Compound	Symmetry	Theory	Room-temperature resistivity [μΩ-cm]
Y₂TiGa₂Pd₆	Im3̄m, cubic	ML-r2SCAN	49
Ba₈Te₃Au₃	P4̄m2, tetragonal	ML-r2SCAN	151
YRh₃N₂	P6/mmm, hexagonal	ML-r2SCAN	45.3
NiPt₃Cu₂	P4/mmm, tetragonal	ML-r2SCAN	5.7
Ac2Y4Mg3In3	Fm-3m	ML-r2SCAN	89
Dy₂Ru₃Ge₅	Ibam, orthorhombic	ML-r2SCAN	82
PbPuTe2	R-3m	ML-r2SCAN	110
LaCo₃Al₃	P4/nmm, tetragonal	ML-r2SCAN	47
ZnPd₄Au₅	P4/m, tetragonal	ML-r2SCAN	5.5
Co₆Si₂B	P6̄2m, hexagonal	ML-PBEsol	46.4
In₃Rb	P6₃cm, hexagonal	ML-r2SCAN	75
HfZr₂C₂	C2/m, monoclinic	ML-r2SCAN	22.3